tetragonal Ta5Mo6W4O30 [P4_2/mnm] by ML-r2SCAN+U => highest magnetic moment on any atom 1.69 μ_B
rhombohedral Ag2Ni3S4 [R3m] by ML-r2SCAN+rVV10 => highest magnetic moment on any atom 1.04 μ_B
cubic Fe7Sr24Ge [Pm-3m] by ML-r2SCAN => highest magnetic moment on any atom 2.57 μ_B
Mg2InCo2BSb2O12 [P-1] by ML-r2SCAN+U => highest magnetic moment on any atom 2.57 μ_B
tetragonal MnSi2O6 [P4_2/mnm] by ML-r2SCAN+U => highest magnetic moment on any atom 2.50 μ_B
Ru3Al5 [Cmcm] by ML-r2SCAN => highest magnetic moment on any atom 0.211 μ_B
MoSbO5 [Cc] by ML-r2SCAN+rVV10 => highest magnetic moment on any atom 0.45 μ_B
tetragonal V2AgZr [P4/nmm] by ML-r2SCAN => highest magnetic moment on any atom 1.79 μ_B